Compound & Theory & Remark & Result \\
\hline
In0.875Ga0.125As/In0.1875Al0.8125As0.5Sb0.5 on InAs0.8125Sb0.1875(001) & ML-HSE06 + SOC & this method failed a lab check & valence band offset of In0.875Ga0.125As with respect to In0.1875Al0.8125As0.5Sb0.5 0.00 eV \\
GaAs/Al0.1875Ga0.8125As0.9375Sb0.0625 heterojunction, coherently strained to (001)-oriented Al0.25Ga0.75P & ML-HSE06 + SOC & this method failed a lab check & valence band offset of GaAs with respect to Al0.1875Ga0.8125As0.9375Sb0.0625 -0.02 eV \\
Al0.125Ga0.875As0.5625Sb0.4375/InAlP (In fraction 0.6875) heterojunction, coherently strained to (001)-oriented GaAs & ML-HSE06 + SOC & this method failed a lab check & valence band offset of Al0.125Ga0.875As0.5625Sb0.4375 with respect to In0.6875Al0.3125P 1.10 eV \\
Al0.75Ga0.25As0.3125P0.6875/Al0.875Ga0.125As0.875P0.125 heterojunction, coherently strained to (001)-oriented GaP & ML-HSE06 + SOC & this method failed a lab check & valence band offset of Al0.75Ga0.25As0.3125P0.6875 with respect to Al0.875Ga0.125As0.875P0.125 -0.29 eV \\